These calculated values have been blurred a little, so none is exact

Formula; Space group; System; Functional; Remark; Result
polar orthorhombic HfO₂; Pca2₁; complex formed by a Ti-for-Hf substitution and a N-for-O substitution; approximate hybrid DFT (HSE06); -; E_bind for N_O••• + Ti_Hf× -> (N_O–Ti_Hf)••• (positive means attraction) 1.81 eV
diamond cubic Si; Fd3̄m; complex formed by a Ga substitutional and a B substitutional; approximate hybrid DFT (HSE06); -; E_bind for E_F = E_v + E_g/2 (positive means attraction) -0.25 eV
cubic diamond (C); -; complex formed by an As substitutional and an As substitutional; approximate hybrid DFT (HSE06); -; E_bind for As_C• + As_C• -> (As_C–As_C)•• (positive means attraction) -2.98 eV
wurtzite AlN; -; complex formed by a Si-for-Al substitution and a Be-for-Al substitution; approximate hybrid DFT (HSE06); -; E_bind for neutral defects (positive means attraction) 5.12 eV
Ge; Fd-3m; Co migration by the interstitial mechanism, diamond-cubic, charge +1, unpaired electrons: 2; approximate DFT (r2SCAN); The search reached its limit of time before it had tried every likely hop, so a lower path is likelier than usual; ΔE_m for 3D migration 0.3 eV
wurtzite GaN; P6₃mc; complex formed by a Cd-for-Ga substitution and an As-for-N substitution; approximate hybrid DFT (HSE06); As_N–Cd_Ga can rearrange into a lower defect; E_bind for neutral defects (positive means attraction) 1.05 eV
Al2O3; C2/m; Hf migration by the vacancy mechanism, θ-phase, on Al's site, paired with a vacancy of Al, charge -2; approximate DFT (r2SCAN); -; ΔE_m ([0 1 0] direction) 2.5 eV
zinc-blende ZnTe; -; diffusion of interstitial Cl, q=-1; approximate DFT (r2SCAN); -; ΔE_m for 3D migration 0.52 eV
rhombohedral LaAlO₃; R3̄c; complex formed by an O monovacancy and a La monovacancy; approximate hybrid DFT (HSE06); -; E_bind for V_La× + V_O•• -> (V_La–V_O)•• (positive means attraction) 0.63 eV
baddeleyite (ZrO₂); -; complex formed by a Ti-for-Zr substitution and a Mg-for-Zr substitution; approximate hybrid DFT (HSE06); -; E_bind for Mg_Zr′′ + Ti_Zr× -> (Mg_Zr–Ti_Zr)′′ (positive means attraction) 0.63 eV
4H-SiC; -; complex formed by an O interstitial and an Al-for-Si substitution; approximate hybrid DFT (HSE06); -; E_bind for Al_Si′ + Oᵢ× -> (Al_Si–Oᵢ)′ (positive means attraction) 0.56 eV
ZB GaAs; -; complex formed by a Si-for-As substitution and a Ga-on-As antisite defect; approximate hybrid DFT (HSE06); -; E_bind for Ga_As′ + Si_As′ -> (Ga_As–Si_As)′′ (positive means attraction) 0.43 eV
HfZrO4; Pc; N on O's site next to Si on Hf's site, an ordered alloy; approximate hybrid DFT (HSE06); -; E_bind for N_O•• + Si_Hf× -> (N_O–Si_Hf)•• (positive means attraction) 1.88 eV
alpha-quartz SiO₂; -; complex formed by a F interstitial and a Hf-for-Si substitution; approximate hybrid DFT (HSE06); "the host may rearrange around Hf_Si–F_i(0); Hf_Si–F_i can rearrange into a lower defect; F_i can rearrange into a lower defect"; E_bind for neutral defects (positive means attraction) 0.42 eV
β-Ga2O3; C2/m; Al on Ga's site next to C on O's site; approximate hybrid DFT (HSE06); -; E_bind for Al_Ga× + C_O′ -> (Al_Ga–C_O)′ (positive means attraction) -0.49 eV
rock-salt MgO; -; complex formed by a F-for-O substitution and a B-for-Mg substitution; approximate hybrid DFT (HSE06); "B_Mg–F_O can rearrange into a lower defect; some electrons of B_Mg(-2) may be the host's own"; E_bind for B_Mg′′ + F_O• -> (B_Mg–F_O)′ (positive means attraction) 1.95 eV
2H-WS₂; P6₃/mmc; complex formed by a C-for-S substitution and a C-for-S substitution; approximate hybrid DFT (HSE06); -; E(0/−) - E_VBM 0.14 eV
orthorhombic NiSi; -; diffusion of Ni-site Ti via Ni vacancies; approximate DFT (r2SCAN); The lowest form has the vacancy as far from the guest as the definition allows, so they may repel, and be kept together only by the definition; ΔE_m ([0 1 0] direction) 2.35 eV
bixbyite In2O3; Ia-3; C on O's site next to a vacancy of O; approximate hybrid DFT (HSE06); "C_O–v_O(+6) may not be converged; the host may rearrange around C_O(+4)"; E_bind for C_O•••• + V_O•• -> (C_O–V_O)•••••• (positive means attraction) -1.48 eV
anatase TiO₂; -; diffusion of interstitial Ge, q=+4; approximate DFT (r2SCAN); -; ΔE_m for 3D migration 1.27 eV
rock-salt TiC; -; diffusion of Ti-site Ni via Ti vacancies; approximate DFT (r2SCAN); "The search reached its limit of time before it had tried every likely hop, so a lower path is likelier than usual; The C atoms round a vacancy of Ti can bond to each other in many ways, of which a search meets only some"; ΔE_m for 3D migration 5.94 eV
La2O3; P-3m1; N migration by the interstitial mechanism, hexagonal, charge +3; approximate DFT (r2SCAN); -; E_m in the (0 0 1) plane 0.52 eV
wurtzite ZnO; P63mc; Na on Zn's site next to Na on Zn's site; approximate hybrid DFT (HSE06); a level of Na_Zn may be missing; E_bind for neutral defects (positive means attraction) 0.55 eV
zircon-type HfSiO₄; -; complex formed by an Y-for-Hf substitution and a F-for-O substitution; approximate hybrid DFT (HSE06); the host may rearrange around F_O–Y_Hf(-2); E(0/2−) - E_VBM 5.96 eV